the Ir₃Sc/amorphous HfSiO₄ interface was studied in ML-r²SCAN (remark: a learned potential made the glass), where its work of adhesion Wad for rigid separation equals 2.07 J m⁻².